compound  space group  system  functional  remark  result
Be2Zn3In2S4O4  R3m  -  ML-DFT-r2SCAN  -  static dielectric constant 10.4
KF(100) [Fm-3m]/BaTiO3(100) [P4mm] heterointerface, lattice match 4  -  -  ML-r2SCAN+rVV10 with HSE06 band edges  -  valence offset (film less substrate) -2.84 eV
Cd16Mg3O40Zn21(113) surface  P4/mmm  -  ML-DFT-r2SCAN  -  surface energy 1.00 J/m²
S4SiTi  I222  -  an ML model of a calculation of effective masses (r2SCAN on HSE06's structure, without spin-orbit coupling)  -  mean hole mass 1.49 mₑ
ScSn2 on CdS(0001)  -  -  ML-DFT-r2SCAN  -  interface energy -1.02 J/m²
AgGa5Ir12Sc2(10-1) surface  P2_1/m  -  ML-DFT-PBEsol  -  surface energy 2.04 J/m²
amorphous Co57Cr31Mo12  -  -  ML-DFT-r2SCAN  a learned potential made the glass; the modulus is about 15% above a fully relaxed glass's  Young's modulus 149 GPa
Al0.5Ga0.5As/InAs heterojunction, (001) orientation, at the in-plane lattice constant of GaAs  -  -  ML-HSE06 + SOC  this method failed a lab check  hole barrier from the first layer into the second -0.62 eV
Co12Fe3Ni22Pd8Rh2  R3m  -  ML-DFT-r2SCAN  -  plasma frequency 5.05 eV
Ge/In0.125Al0.3125Ga0.5625As heterojunction, (110) orientation, at the in-plane lattice constant of In0.8125Al0.1875P  -  -  ML-HSE06 + SOC  this method failed a lab check  hole barrier from the first layer into the second 0.76 eV
As5Bi  Pc  -  ML-DFT-HSE06  -  estimated band gap 0.00 eV
I4InOTl  P321  -  ML-optB86b-vdW  -  estimated band gap 1.01 eV
In0.375Al0.625P0.9375Sb0.0625/AlAs0.5P0.5 heterojunction, (001) orientation, at the in-plane lattice constant of InP  -  -  ML-HSE06 + SOC  this method failed a lab check  hole barrier from the first layer into the second 0.10 eV
NiPdSi2  Pmc2_1  -  ML-r2SCAN+rVV10  -  formation energy -0.49 eV per atom
a-Zr7Se93  -  -  ML-r2SCAN+rVV10  a learned potential made the glass  formation energy -0.07 eV/atom
CsFeS2(001) surface  Immm  from the bulk band edges  ML-DFT-HSE06  -  ionization energy 4.77 eV
Ga2Cu15B3Pt24  P-3m1  -  ML-DFT-r2SCAN  -  plasma frequency 4.31 eV
BiF9In2  P321  -  ML-DFT-HSE06  -  electronic permittivity 2.31
AgRh3  Pm-3m  Rh diffusion via vacancies, path: the easiest  ML-r2SCAN on a learned potential's paths  -  migration barrier 1.40 eV
BaCoGe  Cmcm  -  ML-DFT-PBEsol  -  phonon-limited resistivity at 300 K 55 μΩ cm
Li12Mn2Ag3Rh3S14  P21212  -  ML-DFT-r2SCAN  -  electron effective mass 1.89 electron masses
N3Pt2Ta4(0001) surface  P6_3/mmc  -  ML-DFT-r2SCAN  -  surface energy 1.59 J/m²
Ni2CuP2  Cmcm  (001) surface  an ML model of the study of adsorption in HSE06+D4 (starting from r2SCAN's structures)  -  adsorption energy of S by HSE06+D4 -0.91 eV
amorphous Tb0.7Ga0.3O1.5/GaN gate stack  -  -  ML-r2SCAN with hybrid band edges  a learned potential made the glass; this method failed a lab check; 4f levels left out  electron barrier 1.15 eV